Estimates, from a fitted model

For each compound: ML-estimated forbidden gap [electron volts]; ML-estimated enthalpy of formation [eV/atom]; ML-estimated highest phonon frequency ω_max [cm^-1]
cubic Sm$_{1.99}$Eu$_{0.01}$O$_{3}$ (Ia$\bar{3}$), 4.93, -3.79, 560
Ba$_{5}$(In$_{2}$O$_{5}$)$_{2}$, 2.66, -2.40, 580
Sr$_{0.8}$Ba$_{0.2}$TiN$_{2}$, 1.64, -1.51, 820
CoBiSO, 0.82, -0.77, 560
Mg$_{0.96}$Ni$_{0.04}$S, 4.13, -1.67, 290
Al0.9In0.1As, 2.22, -0.55, 380
FeSBr$_{7}$, 2.36, -0.36, 400
Dy1.83Al2.17S6, 2.96, -1.82, 450
CuIn2Se3I0.3Co0.7, 1.07, -0.47, 270
TeS, 1.38, 0.00, 320
CsYbV$_{4}$O$_{12}$, 2.55, -2.70, 1000
Si$_{0.9}$Sn$_{0.1}$, 0.88, -0.01, 510
Sr$_{2}$B$_{2}$S$_{5}$, 3.54, -1.40, 990
Sb$_{2}$S$_{5}$, 1.91, -0.21, 430
Ag$_{2}$S$_{3}$Si, 2.77, -0.49, 580
Si$_{4}$P$_{3.3}$As$_{0.7}$Ru, 1.73, -0.44, 520
SmCu0.85Mg0.15O3, 1.02, -2.42, 630
Tb$_{2}$CsCuSe$_{4}$, 1.57, -1.72, 200
CsSmTe2, 2.24, -1.62, 140
Ba$_{2}$Nb$_{0.16}$P$_{0.84}$N$_{3}$, 2.41, -1.17, 1100
NaWClO$_{4}$, 3.86, -1.85, 960
Al$_{3}$Ag$_{3}$GeSe$_{8}$, 2.17, -0.65, 410
LaSbO$_{4}$, 3.95, -2.67, 750
BaS$_{0.9}$Cr$_{0.1}$O$_{4}$, 3.81, -2.48, 1300
Sr$_{2}$NiAg$_{3}$N$_{3}$, 0.74, -0.20, 670
K$_{6}$W$_{5}$Se$_{4}$S$_{12}$, 1.77, -0.90, 480
BrF, 2.71, -0.58, 490
Nd2ClRuN3, 1.11, -1.31, 740
Sr$_{0.15}$Ca$_{2.85}$B$_{6}$H$_{16}$O$_{20}$, 7.03, -1.95, 3400
Sm$_{2}$In$_{8}$PbS$_{16}$, 1.42, -1.00, 340
Bi0.9Sb1.1Te1.3Se1.7, 0.23, -0.22, 180
EuAg$_{2}$TeSe, 1.17, -0.93, 160